{"formula": "rhombohedral Ni2SnI6", "sg": "R3m", "xc": "ML-r2SCAN+rVV10", "electron band mass [m_0]": 2.7}
{"formula": "orthorhombic Fe5Mo2As2P24", "sg": "Pbcn", "xc": "ML-r2SCAN", "electron band mass [m_0]": 1.1}
{"formula": "Ba3SrMg2S6", "sg": "C2/m", "xc": "ML-r2SCAN+rVV10", "electron band mass [m_0]": 0.5}
{"formula": "RuSbO4", "sg": "P2/c", "xc": "ML-r2SCAN+rVV10", "electron band mass [m_0]": 2.6}